Crystal; Functional; Remark; Formation energy [eV/atom]
amorphous Sb49As10Se41; ML-r²SCAN+rVV10; a learned potential made the glass; -0.07
amorphous Si49Y19Ba17B15 oxide; ML-r²SCAN+rVV10; a learned potential made the glass; -3.18
amorphous 75In2O3·25Nb2O5; ML-r²SCAN+rVV10; a learned potential made the glass; -2.13
amorphous Ti47Ge44Al9 oxide; ML-r²SCAN+rVV10; a learned potential made the glass; -2.57